| Formula | Symmetry | System | Theory | Remark | E(+/0) - E_VBM [eV] |
|---|---|---|---|---|---|
| As3Se6Y7 | No. 12 | Cl at the Se position | ML-r2SCAN with HSE06 band edges | further charges may be stable | 0.92 |
| strontium zinc nitride (SrZn2N2) | No. 164 | Tm at the Zn position | ML-r2SCAN with HSE06 band edges | further charges may be stable; 4f levels left out | 1.67 |
| copper aluminum dioxide (CuAlO2) | No. 166 | H interstitial defect | ML-HSE06 | further charges may be stable | 0.73 |
| GeO2Zn | No. 194 | native Zn interstitial | ML-r2SCAN with HSE06 band edges | further charges may be stable | 1.66 |
| InGa3As4 | P-43m | As vacancy | ML-DD-RSH-CAM | further charges may be stable | 0.87 |
| ScSiSe3 | R-3 | I on Se's site | ML-HSE06 | further charges may be stable | 1.97 |
| elemental boron (B) | No. 58 | Ti interstitial defect | ML-r2SCAN with HSE06 band edges | further charges may be stable | 1.94 |
| KLaNaNbO5 | No. 129 | Y at the K position | ML-r2SCAN with HSE06 band edges | further charges may be stable | 4.48 |
| Ca3WO6 | R-3 | interstitial H | ML-r2SCAN with HSE06 band edges | further charges may be stable | 3.74 |
| BeZn3InTe4S | R3m | Fe on Zn's site | ML-r2SCAN+rVV10 with HSE06 band edges | further charges may be stable | 0.07 |
| indium gallium nitride (InGa2N3) | No. 36 | Li interstitial defect | ML-HSE06 | further charges may be stable | 2.17 |
| lanthanum manganese zirconium sulfide (La2MnZrS6) | No. 14 | native Zr interstitial | ML-HSE06 | further charges may be stable | 2.13 |
| calcium scandium oxide (Ca2Sc2O5) | No. 84 | native Sc interstitial | ML-HSE06 | further charges may be stable | 4.71 |
| zinc monoxide (ZnO) | No. 186 | Zn vacancy | ML-r2SCAN | further charges may be stable | 0.38 |
| cadmium zinc telluride (CdZnTe2) | No. 160 | In at the Cd position | ML-HSE06 | further charges may be stable | 1.68 |
| yttrium(III) fluoride (YF3) | No. 176 | Zr at the Y position | ML-HSE06 | further charges may be stable | 7.75 |
| As4BeGa2Si | No. 121 | Ga antisite on the Be site | ML-HSE06 | further charges may be stable | 1.67 |
| GeSb2O7 | P42/m | Se on Sb's site | ML-r2SCAN with HSE06 band edges | further charges may be stable | 2.00 |
| zinc beryllium sulfide (Zn2Be11S12) | No. 119 | S antisite on the Zn site | ML-HSE06 | further charges may be stable | 0.32 |
| Ba2InSbO6 | Fm-3m | Cl on O's site | ML-HSE06 | further charges may be stable | 2.63 |
| magnesium zinc oxide (MgZn3O4) | No. 31 | F at the O position | ML-HSE06 | further charges may be stable | 3.20 |
| LaRbS4Si | No. 62 | S vacancy | ML-DD-RSH-CAM | further charges may be stable | 2.30 |
| yttrium(III) nitride (YN) | No. 225 | Mn at the Y position | ML-HSE06 | further charges may be stable | 0.23 |
| ferric niobate (FeNbO4) | No. 12 | Ti at the Nb position | ML-HSE06 | further charges may be stable | 0.80 |